Estimated by a model fitted to DFT

Q: What does surrogate r2SCAN+rVV10 give for Pm-3m Sc3InN(110) on R3c BiFeO3(11-20) (remark: this method failed a lab check: work of separation)?
A: The separation work is 3.43 J/m2.

Q: What does surrogate r2SCAN+rVV10 give for the hexagonal Zn(0001)/monoclinic Ta6S(001) interface?
A: The separation work is 3.4 J/m2.

Q: What does surrogate r2SCAN+rVV10 give for Fm-3m Ir(100) on R-3m NaInSe2(11-20) (remark: this method failed a lab check: work of separation)?
A: The separation work is 2.22 J/m2.

Q: What does surrogate r2SCAN+rVV10 give for the tetragonal Cu2ZnGeTe4(001)/tetragonal PbClF(001) interface?
A: The separation work is 0.36 J/m2.

Task: estimate the surrogate r2SCAN+rVV10 result for the orthorhombic YSi(111)/cubic ZrRh3(100) interface.
Answer: separation work 4.17 J/m2

Q: What does surrogate r2SCAN+rVV10 give for the hexagonal YCu5(10-10)/cubic ScSb(100) interface?
A: The separation work is 1.7 J/m2.

Q: What does surrogate r2SCAN+rVV10 give for the tetragonal FePd(001)/cubic SrSe(100) interface (remark: this method failed a lab check: work of separation)?
A: The separation work is 1.19 J/m2.

Q: What does surrogate r2SCAN+rVV10 give for the cubic TiW(110) [bcc (110)]/hexagonal WC(10-10) interface?
A: The separation work is 6.08 J/m2.

Task: estimate the surrogate r2SCAN+rVV10 result for the tetragonal NbTe4(110)/hexagonal MgB2(10-10) interface.
Answer: separation work 1.18 J/m2

Q: What does surrogate r2SCAN+rVV10 give for the tetragonal AuBr(001)/orthorhombic BaCl2(100) interface?
A: The separation work is 0.15 J/m2.

Task: estimate the surrogate r2SCAN+rVV10 result for the orthorhombic Mo2C(010)/cubic HfMo2(111) interface.
Answer: separation work 5.34 J/m2

Task: estimate the surrogate r2SCAN+rVV10 result for the hexagonal PtSn(10-10)/tetragonal NbTe4(100) interface.
Answer: separation work 0.73 J/m2

Task: estimate the surrogate r2SCAN+rVV10 result for P4/mmm TiAlN2(110) [rock salt (100)] on Pm-3m ScAl3(110).
Answer: separation work 1.43 J/m2

Q: What does surrogate r2SCAN+rVV10 give for a Cd(0001) coating on SrO(001) (remark: this method failed a lab check: a work of adhesion's change between two substrates)?
A: The ideal work of separation (W_sep) is 0.72 J/m2.

Task: estimate the surrogate r2SCAN+rVV10 result for P63/m Nb3Te4(10-10) on F-43m ZnS(110) (remark: this method failed a lab check: work of separation).
Answer: separation work 0.97 J/m2

Task: estimate the surrogate r2SCAN+rVV10 result for the orthorhombic BaMgF4(010)/cubic PbS(110) interface.
Answer: separation work 0.61 J/m2

Task: estimate the surrogate r2SCAN+rVV10 result for a Ru(0001) coating on B-ended W2B(001) (remark: this method has passed no lab check, and failed one on pairs that react).
Answer: ideal work of separation (W_sep) 4.98 J/m2

Q: What does surrogate r2SCAN+rVV10 give for a Sr(001) coating on diamond-type C(111) (remark: this method failed its lab check)?
A: The ideal work of separation (W_sep) is 1.25 J/m2.

Q: What does surrogate r2SCAN+rVV10 give for the tetragonal Ta2Se(001)/tetragonal MgGeAs2(110) interface (remark: this method failed a lab check: work of separation)?
A: The separation work is 0.32 J/m2.

Q: What does surrogate r2SCAN+rVV10 give for the tetragonal MoO2(100)/tetragonal V3B2(110) interface?
A: The separation work is 3.93 J/m2.

Task: estimate the surrogate r2SCAN+rVV10 result for Pnnm NiSb2(010) on Fm-3m HgF2(111) (remark: this method failed a lab check: work of separation).
Answer: separation work 1.37 J/m2

Q: What does surrogate r2SCAN+rVV10 give for the tetragonal Ir3Si(101)/cubic TiIr3(100) interface?
A: The separation work is 5.73 J/m2.

Task: estimate the surrogate r2SCAN+rVV10 result for I4/mcm Zr2Si(211) on Pm-3m AuZn(110).
Answer: separation work 2.91 J/m2

Task: estimate the surrogate r2SCAN+rVV10 result for the tetragonal Cu2ZnGeS4(001)/cubic BaSe(100) interface.
Answer: separation work 0.65 J/m2

Q: What does surrogate r2SCAN+rVV10 give for Im-3m Mo(100) on Fm-3m CsH(100) (remark: this method failed a lab check: work of separation)?
A: The separation work is 1.15 J/m2.

Q: What does surrogate r2SCAN+rVV10 give for Cc Cu2SiSe3(010) on Cmcm La3TaO7(001)?
A: The separation work is 1.37 J/m2.

Task: estimate the surrogate r2SCAN+rVV10 result for the cubic ThP(100)/cubic PtP2(100) interface (remark: this method failed a lab check: work of separation).
Answer: separation work 2.3 J/m2

Q: What does surrogate r2SCAN+rVV10 give for a Nb(110) coating on 4H-type SiC(11−20) (remark: this method failed its lab check)?
A: The ideal work of separation (W_sep) is 4.05 J/m2.

Task: estimate the surrogate r2SCAN+rVV10 result for the orthorhombic Ru5Si3(110)/cubic BeTe(110) interface (remark: this method failed a lab check: work of separation).
Answer: separation work 1.94 J/m2

Task: estimate the surrogate r2SCAN+rVV10 result for the monoclinic NbTe2(20-1)/orthorhombic Rb2S3(110) interface (remark: this method failed a lab check: work of separation).
Answer: separation work 0.3 J/m2

Task: estimate the surrogate r2SCAN+rVV10 result for the orthorhombic SrZrO3(001)/orthorhombic YScO3(001) interface.
Answer: separation work 3.34 J/m2

Task: estimate the surrogate r2SCAN+rVV10 result for I4/mcm Ta2B(101) on I4/mcm CuAl2(101).
Answer: separation work 4.66 J/m2